A neutral Tb-site vacancy (V_Tb) in Al4PtTb2Si2 in I4/mmm (Tb-rich) was studied in ML-DFT-r2SCAN (remark: 4f moments left out), where its change of net moment equals 0.00 μB. A neutral Cd-site vacancy (V_Cd) in CdLi3Sr3NaH12 in Pnma (Cd-rich) was studied in ML-DFT-r2SCAN, where its change of net moment equals -0.01 μB. Within ML-DFT-r2SCAN, a neutral Hf vacancy in HfTiAlB6 in P-6m2 (Hf-rich) is found to have a change of net moment of -0.01 μB. Within ML-DFT-r2SCAN, a neutral Rh-site vacancy (V_Rh) in RhInP in P-62m (Rh-rich) is found to have a change of net moment of 0.00 μB. A neutral Rh-site vacancy (V_Rh) in Sn4FeRh in I4/mcm (Rh-rich) was studied in ML-DFT-r2SCAN, where its change of net moment equals 0.01 μB. A neutral Zn vacancy in Mg3Be2Zn3Se8 in Pbca (Zn-rich) was studied in ML-DFT-r2SCAN, where its change of net moment equals 0.02 μB. A neutral Al-site vacancy (V_Al) in Heusler AlTaNi2 (Al-rich) was studied in ML-DFT-r2SCAN, where its change of net moment equals 0.00 μB. Within ML-DFT-r2SCAN, a neutral O-site vacancy (V_O) in TaLi8As7O24 in R3 (O-rich) is found to have a change of net moment of -0.01 μB.